Estimates, from a fitted model

For each compound: ML-estimated bulk modulus [GPa]; ML-estimated formation enthalpy [eV/atom]; ML-estimated highest optical phonon frequency [wavenumbers]
YB2Pt2O, 206 -1.28 970
Ca4Tl2Cu2HgO10, 114 -1.78 630
Ti0.762B1.25Ga0.75, 170 -0.68 730
DyNiB, 128 -0.52 590
Tb2Se3, 75 -2.11 210
Lu3NbTe2O11, 106 -2.75 840
Mn0.82Ni0.18 (Fm-3m), 100 -0.09 300
Tb2Zr2O7, 170 -3.84 770
La2(CrO4)3, 57 -2.44 970
TaAl, 176 -0.29 410
Y3Ti2Sb8Te3, 70 -0.86 210
Re0.5W0.5O3, 160 -1.84 980
Ru4O5 (C2/m), 255 -0.92 650
Dy4.24CoMg0.76, 51 -0.17 200
Ba0.92Ni4Sn1.17Sb10.83, 78 -0.30 220
SrGe3Rh, 82 -0.59 240